Machine-learning estimates, not calculations

wurtzite BeO, Ge_i, q = 0 | ML-r2SCAN | migration barrier: 0.92 eV
polar orthorhombic HfO2, Mn_int in charge state +2 | ML-r2SCAN | activation energy for migration: 2.79 eV
SiC (space group P63mc), Ni(i)(+2), 4H | ML-r2SCAN | migration barrier: 2.18 eV
GaAs (space group F-43m), migration of interstitial tellurium, zinc-blende, charge +2 | ML-r2SCAN | kinetic barrier to long-range diffusion: 1.26 eV
wurtzite GaN, Cu interstitial carrying total charge +2 | ML-r2SCAN | migration barrier: 0.89 eV
Al2O3 (space group R-3c), Ta migration by the vacancy mechanism, corundum, on Al's site, paired with a vacancy of Al, charge -2 | ML-estimated HSE06 | diffusion barrier: 2.69 eV
MgO (space group Fm-3m), Ag(i) [0], rock-salt | ML-estimated r2SCAN | kinetic barrier to long-range diffusion: 0.64 eV